Predictions of a model fitted to DFT for possibly hypothetical materials (not simulated directly)

Task: estimate the ML-r2SCAN+rVV10 with HSE06 band edges result for Pnma GeSe(100) on P4/nmm CaHI(001).
Answer: valence-band edge of GeSe above that of CaHI 1.83 eV

Task: estimate the ML-r2SCAN result for CaMgO$_{2}$ (calcium magnesium oxide) [#166].
Answer: static ε$_{r}$ 13.2

Task: estimate the ML-HSE06 result for Ge$_{0.27}$As$_{0.15}$S$_{0.58}$ glass (remark: a learned potential made the glass).
Answer: estimated band gap (tail states excluded) 2.68 eV

Task: estimate the ML-r2SCAN+rVV10 with HSE06 band edges result for 1L-ZrSe$_{3}$ in contact with Au (110) (remark: this method failed a lab check).
Answer: Schottky barrier Φ$_{n}$ 0.31 eV